# Values estimated by a neural network for real and hypothetical materials (not calculations)

With ML-r2SCAN meta-GGA, we obtain for an amorphous SiO₂/HfO₂ gate stack with 50% Ge–50% Sr oxide dipole layer (remark: a learned potential made the glass; this method failed a lab check; the HfO2 is largely crystalline) a threshold shift of -0.633 V.
Calculations on an amorphous SiO₂/HfO₂ gate stack with 50% Nd–50% Ta oxide dipole layer with ML-r2SCAN meta-GGA (remark: a learned potential made the glass; this method failed a lab check; the HfO2 is largely crystalline) yield a threshold shift of -0.300 V.
With ML-r2SCAN meta-GGA, we obtain for an amorphous SiO₂/HfO₂ gate stack with 75% Tb–25% Ba oxide dipole layer (remark: a learned potential made the glass; this method failed a lab check; the HfO2 is largely crystalline) a threshold shift of -0.723 V.
Calculations on an amorphous SiO₂/HfO₂ gate stack with 75% Ta–25% Nb oxide dipole layer with ML-r2SCAN meta-GGA (remark: a learned potential made the glass; this method failed a lab check; the HfO2 is largely crystalline) yield a threshold shift of -0.207 V.
Calculations on an amorphous SiO₂/HfO₂ gate stack with 50% Al–50% Ga oxide dipole layer with ML-r2SCAN meta-GGA (remark: a learned potential made the glass; this method failed a lab check; the HfO2 is largely crystalline) yield a threshold shift of 0.166 V.
With ML-r2SCAN meta-GGA, we obtain for an amorphous SiO₂/HfO₂ gate stack with 75% Dy–25% Gd oxide dipole layer (remark: a learned potential made the glass; this method failed a lab check; the HfO2 is largely crystalline) a threshold shift of -0.401 V.
With ML-r2SCAN meta-GGA, we obtain for an amorphous SiO₂/HfO₂ gate stack with 75% Mo–25% Ca oxide dipole layer (remark: a learned potential made the glass; this method failed a lab check; the HfO2 is largely crystalline) a threshold shift of -0.419 V.
Calculations on SiO₂/HfO₂ (amorphous, oxide dipole layer with Ag/Sm = 50/50, Ag + Sm dose: 10.9×10¹⁴ atoms/cm²) with ML-r2SCAN meta-GGA (remark: a learned potential made the glass; this method failed a lab check; the HfO2 is largely crystalline) yield a threshold shift of -0.842 V.
With ML-r2SCAN meta-GGA, we obtain for amorphous SiO2/HfO2 with an oxide layer of 75% In and 25% Th (remark: a learned potential made the glass; this method failed a lab check; the HfO2 is largely crystalline) a threshold shift of -0.157 V.
With ML-r2SCAN meta-GGA, we obtain for amorphous SiO2/HfO2 with an oxide layer of 75% Be and 25% Ta (remark: a learned potential made the glass; this method failed a lab check; the HfO2 is largely crystalline) a threshold shift of 0.103 V.
With ML-r2SCAN meta-GGA, we obtain for SiO₂/HfO₂ (amorphous, oxide dipole layer with Nb/Zr = 50/50, Nb + Zr dose: 10.9×10¹⁴ atoms/cm²) (remark: a learned potential made the glass; this method failed a lab check; the HfO2 is largely crystalline) a threshold shift of -0.114 V.
With ML-r2SCAN meta-GGA, we obtain for an amorphous SiO₂/HfO₂ gate stack with 50% Be–50% V oxide dipole layer (remark: a learned potential made the glass; this method failed a lab check; the HfO2 is largely crystalline) a threshold shift of -0.007 V.
Calculations on an amorphous SiO₂/HfO₂ gate stack with 75% Pb–25% B oxide dipole layer with ML-r2SCAN meta-GGA (remark: a learned potential made the glass; this method failed a lab check; the HfO2 is largely crystalline) yield a threshold shift of -0.856 V.
With ML-r2SCAN meta-GGA, we obtain for amorphous SiO2/HfO2 with an oxide layer of 75% Nb and 25% W (remark: a learned potential made the glass; this method failed a lab check; the HfO2 is largely crystalline) a threshold shift of -0.226 V.
With ML-r2SCAN meta-GGA, we obtain for amorphous SiO2/HfO2 with an oxide layer of 75% Tl and 25% Sc (remark: a learned potential made the glass; this method failed a lab check; the HfO2 is largely crystalline) a threshold shift of -1.001 V.
Calculations on amorphous SiO2/HfO2 with an oxide layer of 50% Cs and 50% W with ML-r2SCAN meta-GGA (remark: a learned potential made the glass; this method failed a lab check; the HfO2 is largely crystalline) yield a threshold shift of -1.230 V.
With ML-r2SCAN meta-GGA, we obtain for an amorphous SiO₂/HfO₂ gate stack with 75% Ra–25% Ta oxide dipole layer (remark: a learned potential made the glass; this method failed a lab check; the HfO2 is largely crystalline) a threshold shift of -0.950 V.
With ML-r2SCAN meta-GGA, we obtain for an amorphous SiO₂/HfO₂ gate stack with 75% Ca–25% La oxide dipole layer (remark: a learned potential made the glass; this method failed a lab check; the HfO2 is largely crystalline) a threshold shift of -0.832 V.
Calculations on amorphous SiO2/HfO2 with an oxide layer of 75% Sr and 25% Pb with ML-r2SCAN meta-GGA (remark: a learned potential made the glass; this method failed a lab check; the HfO2 is largely crystalline) yield a threshold shift of -1.155 V.
With ML-r2SCAN meta-GGA, we obtain for an amorphous SiO₂/HfO₂ gate stack with 75% Pr–25% Y oxide dipole layer (remark: a learned potential made the glass; this method failed a lab check; the HfO2 is largely crystalline) a threshold shift of -0.572 V.
With ML-r2SCAN meta-GGA, we obtain for an amorphous SiO₂/HfO₂ gate stack with 75% Al–25% Yb oxide dipole layer (remark: a learned potential made the glass; this method failed a lab check; the HfO2 is largely crystalline) a threshold shift of 0.044 V.
With ML-r2SCAN meta-GGA, we obtain for an amorphous SiO₂/HfO₂ gate stack with 50% Sm–50% Sr oxide dipole layer (remark: a learned potential made the glass; this method failed a lab check; the HfO2 is largely crystalline) a threshold shift of -0.892 V.
Calculations on amorphous SiO2/HfO2 with an oxide layer of 75% Tm and 25% Ge with ML-r2SCAN meta-GGA (remark: a learned potential made the glass; this method failed a lab check; the HfO2 is largely crystalline) yield a threshold shift of -0.220 V.
Calculations on amorphous SiO2/HfO2 with an oxide layer of Be with ML-r2SCAN meta-GGA (remark: a learned potential made the glass; this method failed a lab check; the HfO2 is largely crystalline) yield a threshold shift of 0.054 V.